A fitted model's guesses (not first-principles results).

RbAgPbCl4 [Pnma], temperature: 300 by ML-r²SCAN → mean lattice thermal conductivity with one isotope of each element at 300 K by the Boltzmann equation in r2SCAN 0.40 W/(m K)
RaMoO4 [P2_1/c], T = 300 K by ML-r²SCAN → isotopically pure lattice thermal conductivity 0.80 W/(m K)
FeSb2O6 [P-31m], T = 300 K by ML-r²SCAN+U → isotopically pure lattice thermal conductivity 10.7 W/(m K)
C13H8Br3NO [P-1], T = 300 K by ML-r²SCAN → isotopically pure lattice thermal conductivity 1.36 W/(m K)
Ca3AsP [P3m1], temperature: 300 by ML-r²SCAN+rVV10 → mean lattice thermal conductivity with one isotope of each element at 300 K by the Boltzmann equation in r2SCAN 1.95 W/(m K)
Cd2In6Sn2AsP9 [C2], temperature: 300 by ML-r²SCAN+rVV10 → mean lattice thermal conductivity with one isotope of each element at 300 K by the Boltzmann equation in r2SCAN 21.9 W/(m K)
MgZn2Te3 [Cc] by ML-r²SCAN → mean lattice thermal conductivity with one isotope of each element at 300 K by the Boltzmann equation in r2SCAN 12.0 W/(m K)
Ba3Ho2Cu2PtO10 [C2/m], T = 300 K by ML-r²SCAN → isotopically pure lattice thermal conductivity 4.0 W/(m K)
Sr4RuTi3Si4O20 [P-1] by ML-r²SCAN → mean lattice thermal conductivity with one isotope of each element at 300 K by the Boltzmann equation in r2SCAN 2.81 W/(m K)
Y3Bi5P13W6S42 [Cmm2], T = 300 K by ML-r²SCAN → isotopically pure lattice thermal conductivity 0.93 W/(m K)
SrCaBe2Zn2P4 [P-3m1], T = 300 K by ML-r²SCAN → isotopically pure lattice thermal conductivity 7.8 W/(m K)
Bi4Sn2TaAsO13 [Pc] by ML-r²SCAN → mean lattice thermal conductivity with one isotope of each element at 300 K by the Boltzmann equation in r2SCAN 1.23 W/(m K)
La6Y9Bi5O30 [P1], temperature: 300 by ML-r²SCAN → mean lattice thermal conductivity with one isotope of each element at 300 K by the Boltzmann equation in r2SCAN 2.25 W/(m K)
Be3Se2S [C2/c] by ML-r²SCAN+rVV10 → mean lattice thermal conductivity with one isotope of each element at 300 K by the Boltzmann equation in r2SCAN 44 W/(m K)
Cs2LiCrO4 [Cmc21], at 300 K by ML-r²SCAN+U → isotopically pure lattice thermal conductivity 1.19 W/(m K)
RhBO3 [Pnma], T = 300 K by ML-r²SCAN → isotopically pure lattice thermal conductivity 44 W/(m K)
Sc2InH3Cl6 [I-4m2] by ML-r²SCAN+rVV10 → mean lattice thermal conductivity with one isotope of each element at 300 K by the Boltzmann equation in r2SCAN 1.50 W/(m K)
Tl6CuSi2O8 [P-1], T = 300 K by ML-r²SCAN → isotopically pure lattice thermal conductivity 0.59 W/(m K)
Tb6Y4Ti2Sn3O25 [C2], T = 300 K by ML-r²SCAN → isotopically pure lattice thermal conductivity 3.3 W/(m K)
FrKHfO3 [Cmcm], at 300 K by ML-r²SCAN → isotopically pure lattice thermal conductivity 2.43 W/(m K)
Mn2HfO7 [Pa-3] by ML-r²SCAN → mean lattice thermal conductivity with one isotope of each element at 300 K by the Boltzmann equation in r2SCAN 1.67 W/(m K)
CrN2 [P63/mmc] by ML-r²SCAN → mean lattice thermal conductivity with one isotope of each element at 300 K by the Boltzmann equation in r2SCAN 196 W/(m K)
CdBeS2 [Pna2_1], T = 300 K by ML-r²SCAN → isotopically pure lattice thermal conductivity 8.1 W/(m K)
TaRuP [F-43m], at 300 K by ML-r²SCAN → isotopically pure lattice thermal conductivity 39 W/(m K)
Zn2HgO3 [Cmc2_1], temperature: 300 by ML-r²SCAN → mean lattice thermal conductivity with one isotope of each element at 300 K by the Boltzmann equation in r2SCAN 2.57 W/(m K)
Mn2GeSb3Se8 [R3], T = 300 K by ML-r²SCAN+rVV10 → isotopically pure lattice thermal conductivity 0.77 W/(m K)
niobium tetraiodide [C2/m] by ML-r²SCAN+rVV10 → mean lattice thermal conductivity with one isotope of each element at 300 K by the Boltzmann equation in r2SCAN 1.36 W/(m K)
Mg2HgTe2S [Pbca], temperature: 300 by ML-r²SCAN → mean lattice thermal conductivity with one isotope of each element at 300 K by the Boltzmann equation in r2SCAN 0.88 W/(m K)
Ac2AgSbSe5 [Pnma], T = 300 K by ML-r²SCAN+rVV10 → isotopically pure lattice thermal conductivity 0.67 W/(m K)
Ba4Sr6Mo5N15 [R3m], T = 300 K by ML-r²SCAN → isotopically pure lattice thermal conductivity 1.35 W/(m K)
CaY3Sc4SbO14 [C2/m] by ML-r²SCAN → mean lattice thermal conductivity with one isotope of each element at 300 K by the Boltzmann equation in r2SCAN 3.14 W/(m K)
Ba3Y4Sc4Pb3O18 [P3m1] by ML-r²SCAN → mean lattice thermal conductivity with one isotope of each element at 300 K by the Boltzmann equation in r2SCAN 1.87 W/(m K)